ML-r2SCAN+U gives Bi2(AsO4)(OH) in Pnnm an elastic constant (C44) of 22.9 GPa.

ML-r2SCAN+rVV10 shifted to the HSE06 gap gives C2H3CdN4S in No. 14 a refractive index at 589 nm of 1.94.

ML-r²SCAN gives Au9Mg2Pr in No. 194 a permittivity at 633 nm (ε2) of 11.6.

ML-r²SCAN gives Sc2Y2TeAs2Se in No. 10 a reflectance (550 nm) of 27.6 %.

ML-r2SCAN+rVV10 with HSE06 band edges predicts that Nd (0001) [P6_3/mmc] deposited on BN (0001) [P6_3/mmc] (remark: this method failed a lab check; 4f levels left out) has a hole barrier of 4.24 eV.

ML-r2SCAN shifted to the HSE06 gap gives Cs2KAl2As3O12 in No. 14 an onset of direct absorption at 1 per μm of 6.44 eV.

ML-r²SCAN gives the (010) surface of MgNbF7 in P21/m an estimated gap at face of 5.41 eV.

ML-r²SCAN gives Zr2IrRh3In2 in P-4m2 a sunlight absorbed by an opaque piece of 48.8 %.

ML-r²SCAN gives Sc4As2TeSe in No. 10 a reflectance (650 nm) of 29.0 %.

ML-r²SCAN gives TiZrNP in No. 186 an elastic constant (C13) of 129 GPa.

ML-r2SCAN+rVV10 gives the Si3Ge (112) [P-4m2] [diamond structure (110)]/SiB3 (010) [Imma] interface a shortest distance across of 2.08 Å.

ML-r2SCAN + SOC gives ZnTlLiSe2 in No. 156 a valence spin splitting of 4.12 meV.

ML-r²SCAN gives Pd6GaAl in P4/mmm a permittivity at 633 nm (ε2) of 34.9.

ML-r²SCAN gives AgAc4Li2KO8 in No. 2 an electron Frohlich coupling of 2.92.

ML-r²SCAN predicts that Pd8FeAl16Mg7Ca8 in No. 123 has a density of 3.79 g/cm³.

ML-r2SCAN+rVV10 gives the YB6 (111) [Pm-3m]/Er2O2Se (0001) [P-3m1] interface a shortest distance across of 1.60 Å.